ML-r²SCAN with HSE06 band edges predicts that a HfMo2/CdTe(001) Schottky junction (remark: this method failed a lab check) has an n-type Schottky barrier height of 0.45 eV. ML-r²SCAN with HSE06 band edges predicts that Pt2Sn3 on InP(001) (remark: this method failed a lab check) has an n-type Schottky barrier height of 0.45 eV. ML-r²SCAN with HSE06 band edges gives a VP/AlN(0001) Schottky junction (remark: this method failed a lab check) an n-type Schottky barrier height of 2.70 eV. ML-r²SCAN with HSE06 band edges predicts that a PdSn3/CdZnTe2(001) Schottky junction (remark: this method failed a lab check) has an n-type Schottky barrier height of 0.65 eV. ML-r²SCAN with HSE06 band edges predicts that a HfW2/O-terminated diamond(110) Schottky junction (remark: this method failed a lab check) has an n-type Schottky barrier height of 3.29 eV. ML-r²SCAN with HSE06 band edges predicts that a ScNi/InAlP2(001) Schottky junction (remark: this method failed a lab check) has an n-type Schottky barrier height of 0.80 eV. ML-r²SCAN with HSE06 band edges gives a Ta3Sn/Cd2SeTe(001) Schottky junction (remark: this method failed a lab check) an n-type Schottky barrier height of 0.13 eV. ML-r²SCAN with HSE06 band edges predicts that a RhBi2/c-BN(110) Schottky junction (remark: this method failed a lab check) has an n-type Schottky barrier height of 2.33 eV. ML-r²SCAN with HSE06 band edges predicts that an YZn3/GaN(0001) Schottky junction (remark: this method failed a lab check) has an n-type Schottky barrier height of 0.93 eV. ML-r²SCAN with HSE06 band edges predicts that an AuGa/Si(110) Schottky junction (remark: this method failed a lab check) has an n-type Schottky barrier height of 0.73 eV. ML-r²SCAN with HSE06 band edges predicts that TiRh3 on Si(001), with segregated Be (remark: this method failed a lab check) has an n-type Schottky barrier height of 0.64 eV. ML-r²SCAN with HSE06 band edges predicts that a Ni4B3/AlAs(001) Schottky junction (remark: this method failed a lab check) has an n-type Schottky barrier height of 0.88 eV. ML-r²SCAN with HSE06 band edges gives a LaGa2/InGaP2(001) Schottky junction (remark: this method failed a lab check) an n-type Schottky barrier height of 0.60 eV. ML-r²SCAN with HSE06 band edges gives a Ni2B/In2AsP(110) Schottky junction (remark: this method failed a lab check) an n-type Schottky barrier height of -0.12 eV. ML-r²SCAN with HSE06 band edges gives a NiGa/Si(111) Schottky junction (remark: this method failed a lab check) an n-type Schottky barrier height of 0.56 eV. ML-r²SCAN with HSE06 band edges predicts that a PtGe/O-terminated diamond(001) Schottky junction (remark: this method failed a lab check) has an n-type Schottky barrier height of 3.10 eV. ML-r²SCAN with HSE06 band edges gives a CrSi/Si(110) Schottky junction (remark: this method failed a lab check) an n-type Schottky barrier height of 0.49 eV. ML-r²SCAN with HSE06 band edges predicts that AuAl2 on c-BN(110) (remark: this method failed a lab check) has an n-type Schottky barrier height of 2.49 eV. ML-r²SCAN with HSE06 band edges gives CuSe2 on c-BN(110) (remark: this method failed a lab check) an n-type Schottky barrier height of 3.01 eV. ML-r²SCAN with HSE06 band edges gives a WIr3/c-BN(001) Schottky junction (remark: this method failed a lab check) an n-type Schottky barrier height of 3.48 eV. ML-r²SCAN with HSE06 band edges predicts that PdBi2 on H-terminated diamond(110) (remark: this method failed a lab check) has an n-type Schottky barrier height of 4.91 eV. ML-r²SCAN with HSE06 band edges predicts that a CuAl2/O-terminated diamond(110) Schottky junction (remark: this method failed a lab check) has an n-type Schottky barrier height of 3.17 eV. ML-r²SCAN with HSE06 band edges gives Pt3Te4 on β-Ga2O3(-201) (remark: this method failed a lab check) an n-type Schottky barrier height of 1.48 eV. ML-r²SCAN with HSE06 band edges gives a ScIn3/InAlAs2(110) Schottky junction (remark: this method failed a lab check) an n-type Schottky barrier height of 0.36 eV. ML-r²SCAN with HSE06 band edges gives a TiOs/AlGaN2(10-10) Schottky junction (remark: this method failed a lab check) an n-type Schottky barrier height of 1.38 eV. ML-r²SCAN with HSE06 band edges gives HfPd3 on GaAs(001) (remark: this method failed a lab check) an n-type Schottky barrier height of 0.68 eV. ML-r²SCAN with HSE06 band edges predicts that a TaIr/InAlAs2(001) Schottky junction (remark: this method failed a lab check) has an n-type Schottky barrier height of 0.55 eV. ML-r²SCAN with HSE06 band edges gives an YIr2/Ge(110) Schottky junction (remark: this method failed a lab check) an n-type Schottky barrier height of 0.50 eV. ML-r²SCAN with HSE06 band edges predicts that RhIn on Ge(111) (remark: this method failed a lab check) has an n-type Schottky barrier height of 0.67 eV. ML-r²SCAN with HSE06 band edges predicts that Zr2Cu on 4H-SiC(0001) (remark: this method failed a lab check) has an n-type Schottky barrier height of 1.21 eV. ML-r²SCAN with HSE06 band edges gives a ScAl3/Cd2SeTe(001) Schottky junction (remark: this method failed a lab check) an n-type Schottky barrier height of -0.16 eV. ML-r²SCAN with HSE06 band edges gives YRh on InP(001) (remark: this method failed a lab check) an n-type Schottky barrier height of 0.06 eV.